Wherever a method is named below, the value is a machine-learned estimate of what it would give, not a calculation or measurement. Some random noise has been added.

This section concerns the Ni(001)/MgO(001) interface with 5.1 atoms/nm² of Ti (remark: this method failed a lab check: a work of adhesion's change between two substrates), whose relaxed work of separation in surrogate r2SCAN+rVV10 is 1.4 J/m2.
The entry for Al-terminated Nb2AlC(0001) coated with Au(001), with 0.25 ML of B at the boundary (remark: not checked against measurements) records the surrogate r2SCAN relaxed work of separation (impurity left on the energetically preferred surface) as 2.3 J/m2.
As for RuAl(110) bonded to polar orthorhombic hafnia-type HfO2(210) with 4.4 atoms of F per square nanometre in between (remark: this method failed a lab check: a work of adhesion's change between two substrates), the work of separation (relaxed separated slabs minus the joined interface, per unit area, with the impurity on its preferred side) with surrogate r2SCAN+rVV10 comes out at 1.16 J/m2.
The relaxed work of adhesion that surrogate r2SCAN+rVV10 assigns to the Au(001)/IrO2(100) interface with an amount of F equivalent to 1/2 ML (remark: this method has passed no lab check, and failed one on pairs that react) is 1.6 J/m2.
Surrogate r2SCAN puts the film-substrate work of separation (including relaxation, with the impurity remaining on the surface where it is more stable) for the Ba(110)-on-ThO2(111) interface carrying 8.2e14 F atoms per square centimetre (remark: not checked against measurements) at 0.7 J/m2.
Question: For Ag(001) on TiC(001) with C at 0.89 monolayer coverage trapped beneath the film (remark: not checked against measurements), what is the work of adhesion (energy per area to part the interface into relaxed surfaces, leaving the impurity where the energy is lower) in surrogate r2SCAN? Answer: about 1.5 J/m2.
With surrogate r2SCAN, the relaxed interfacial work of separation for Y(0001)/tetragonal zirconia-type ZrO2(001) with S at an areal density of 12.7 nm^-2 between film and substrate (remark: not checked against measurements) is 1.0 J/m2.
When Bi(0001) on baddeleyite-type ZrO2(001) with O impurities at 9.3e14 cm⁻² between them (remark: not checked against measurements) is treated with surrogate r2SCAN, the work of separation (relaxed, with the impurity staying on whichever surface gives the lower energy) is about 0.2 J/m2.
Surrogate r2SCAN+rVV10 predicts the relaxed work of separation for Sr(111) in contact with Ta2C(01-11) across an interface containing Cl at 4.3 atoms per nm² (remark: this method has passed no lab check, and failed one on pairs that react) to be 1.44 J/m2.
Surrogate r2SCAN predicts the relaxed work of separation (impurity left on the energetically preferred surface) for the Cu(111)/SrF2(110) junction incorporating 11.7 Cl atoms per square nanometre (remark: not checked against measurements) to be 0.7 J/m2.
The value we adopt for the surrogate r2SCAN+rVV10 work of separation (relaxed separated slabs minus the joined interface, per unit area, with the impurity on its preferred side) of CoAl(110)/rutile-type TiO2(101) with H at 1/3 monolayer coverage between film and substrate (remark: this method failed a lab check: a work of adhesion's change between two substrates) is about 1.1 J/m2.
Checked the surrogate r2SCAN+rVV10 work of separation (relaxed separated slabs minus the joined interface, per unit area, with the impurity on its preferred side) for Sn(100)/NbO(110) with H at a coverage of 0.44 ML between film and substrate (remark: this method has passed no lab check, and failed one on pairs that react) and got 1.56 J/m2.
